# A fitted model's guesses for known or invented materials (not simulated directly)

rhombohedral Al3Ag18B2Pd3 in R-3c, No. 167; ML-r2SCAN; interband part of Im ε(ω) at a photon energy of 0.5 eV 127
tetragonal Co3MnSe4 in P4/nmm, No. 129; ML-r²SCAN+rVV10; interband part of Im ε(ω) at a photon energy of 0.5 eV 10.8
Sr2Rh3Ga4Al in P-4m2; ML-r2SCAN; interband part of Im ε(ω) at a photon energy of 0.5 eV 88
rhombohedral CuZrB24 in R-3m, No. 166; ML-r2SCAN; interband part of Im ε(ω) at a photon energy of 0.5 eV 23.8
orthorhombic YAc2S4 in Cmcm, No. 63; ML-r2SCAN; interband part of Im ε(ω) at a photon energy of 0.5 eV 6.0
tetragonal TiV4WSi2 in P-4m2, No. 115; ML-r2SCAN; interband part of Im ε(ω) at a photon energy of 0.5 eV 76
orthorhombic Nb15Cu in Cmmm, No. 65; ML-r2SCAN; interband part of Im ε(ω) at a photon energy of 0.5 eV 146
tetragonal SrLaGa2 in I4/mmm, No. 139; ML-r2SCAN; interband part of Im ε(ω) at a photon energy of 0.5 eV 32.8
tetragonal BaPt4Ge6 in I-42m, No. 121; ML-r2SCAN; interband part of Im ε(ω) at a photon energy of 0.5 eV 61
monoclinic Y6SiN2S2 in C2, No. 5; ML-r2SCAN; interband part of Im ε(ω) at a photon energy of 0.5 eV 32.5
orthorhombic Hf3Ta2V8P2Pd7 in Amm2, No. 38; ML-r2SCAN; interband part of Im ε(ω) at a photon energy of 0.5 eV 68
rhombohedral Hf7Th2Pd7Au29 in R-3m, No. 166; ML-r2SCAN; interband part of Im ε(ω) at a photon energy of 0.5 eV 90
orthorhombic Sc2PtAuIr4 in Amm2, No. 38; ML-r2SCAN; interband part of Im ε(ω) at a photon energy of 0.5 eV 75
tetragonal Y2Pd3Bi4 in I4/mmm, No. 139; ML-r²SCAN+rVV10; interband part of Im ε(ω) at a photon energy of 0.5 eV 72
orthorhombic Y3Ir4Sn4 in Immm, No. 71; ML-r2SCAN; interband part of Im ε(ω) at a photon energy of 0.5 eV 58
tetragonal Ca2MgZn in P4/mmm, No. 123; ML-r2SCAN; interband part of Im ε(ω) at a photon energy of 0.5 eV 47